ML-HSE06 gives the Au1 Ba1 In1 Mn1 Se4(001) surface in Cmcm (from the bulk band edges) a valence band maximum below the vacuum level of 5.36 eV.
ML-r2SCAN+rVV10 gives amorphous Nb65Fe21Zr14 oxynitride with 28% N (remark: a learned potential made the glass) a Young's modulus of elasticity of 117 GPa.
ML-r2SCAN+rVV10 gives amorphous Ca54Co46 oxide (remark: a learned potential made the glass) an energy of formation of -2.37 eV per atom.
ML-r2SCAN predicts that a neutral Ge vacancy in La3Li8Ge3 in Pnnm (Ge-rich) has an energy of formation of 2.96 eV.
ML-r2SCAN gives Mg15 Sb1 in P-6m2 a direction-averaged coefficient of linear thermal expansion (CLTE) at 300 K of 21.2 ppm/K.
ML-r2SCAN+rVV10 with HSE06 band edges gives Ga(010) on a 4H-type SiC(10−10) substrate an n-type SBH of 1.64 eV.
ML-r2SCAN+rVV10 predicts that Pb(111) on a VN(001) substrate (remark: this method failed a lab check) has an interfacial work of separation of 0.85 J/m².
ML-r2SCAN+rVV10 with HSE06 band edges predicts that a substitutional lithium impurity at the rubidium site in Ce1 Rb3 Te6 Y2 in R3 (remark: further charges may be stable) has an acceptor ionization energy (0/-) of 2.07 eV.
ML-r2SCAN predicts that the Ba3 Hf2 Mo1 O9(40-1) surface in C2/m has a valence band maximum below the vacuum level of 3.10 eV.
ML-PBE0 predicts that Fr6PbF8 in R-3 has a high-frequency relative permittivity of 2.43.
ML-r2SCAN gives O7 Te1 Zn4 in P63mc a predicted VBM–CBM gap of 1.26 eV.
ML-r2SCAN gives Rh and Co on each other's sites in CoRhSi in Cmcm (charge: 0) a formation energy of a pair of neighbouring anti-site defects of 0.43 eV.